Estimates for ideal, clean interfaces

{"compound": "orthorhombic tetraindium tritelluride (010) on monoclinic strontium dialuminate (001)", "method": "ML-r2SCAN+rVV10", "work of separation [J/m²]": 0.57}
{"compound": "α-Ti3AlC2(0001) on rhombohedral KSmS2(0001)", "method": "ML-r2SCAN+rVV10", "remark": "this method failed a lab check: work of separation", "work of separation [J/m²]": 0.37}
{"compound": "cubic potassium hexachlorostannate (100) on cubic magnesium ditelluride (100)", "method": "ML-r2SCAN+rVV10", "work of separation [J/m²]": 0.3}
{"compound": "tetragonal ditungsten boride (001) on rhombohedral LaCuO3(01-12)", "method": "ML-r2SCAN+rVV10", "work of separation [J/m²]": 6.57}
{"compound": "cubic ytterbium(111) on monoclinic Nb2Se(100)", "method": "ML-r2SCAN+rVV10", "work of separation [J/m²]": 1.68}
{"compound": "orthorhombic chromium monoboride (111) on cubic barium stannate (100)", "method": "ML-r2SCAN+rVV10", "remark": "this method failed a lab check: work of separation", "work of separation [J/m²]": 1.69}
{"compound": "orthorhombic zinc orthostannate (101) [spinel (111)] on orthorhombic calcium hydride (001)", "method": "ML-r2SCAN+rVV10", "work of separation [J/m²]": 1.93}
{"compound": "orthorhombic CaAg(010) on tetragonal Ag2BaGeS4(110)", "method": "ML-r2SCAN+rVV10", "remark": "this method failed a lab check: work of separation", "work of separation [J/m²]": 1.54}
{"compound": "Fd-3m Ti2C(110) on Cmcm NbB(010)", "method": "ML-r2SCAN+rVV10", "work of separation [J/m²]": 4.6}
{"compound": "trigonal germanium dioxide (10-10) on cubic KHgF3(110)", "method": "ML-r2SCAN+rVV10", "work of separation [J/m²]": 1.71}
{"compound": "I4/mmm HfH2(112) on Fm-3m Pt(110)", "method": "ML-r2SCAN+rVV10", "work of separation [J/m²]": 4.4}
{"compound": "rhombohedral antimony triiodide (0001) on orthorhombic thallium iodide (001)", "method": "ML-r2SCAN+rVV10", "work of separation [J/m²]": 0.21}
{"compound": "α-Ti2Se(100) on monoclinic HZO(001) [ferroelectric hafnia (100)]", "method": "ML-r2SCAN+rVV10", "remark": "this method failed a lab check: work of separation", "work of separation [J/m²]": 2.45}
{"compound": "Fm-3m HfN(100) on P21/m MoTe2(001)", "method": "ML-r2SCAN+rVV10", "work of separation [J/m²]": 1.44}
{"compound": "hexagonal palladium silicide (10-10) on orthorhombic CsS(011)", "method": "ML-r2SCAN+rVV10", "remark": "this method failed a lab check: work of separation", "work of separation [J/m²]": 0.57}
{"compound": "trigonal zirconium ditelluride (0001) on orthorhombic bismuth trifluoride (101)", "method": "ML-r2SCAN+rVV10", "remark": "this method failed a lab check: work of separation", "work of separation [J/m²]": 0.21}